According to ML-r2SCAN+rVV10, the zircon-type HfSiO4 (100)/Tl (0001) interface (remark: this method failed a lab check) has a work of separation of 0.47 J/m².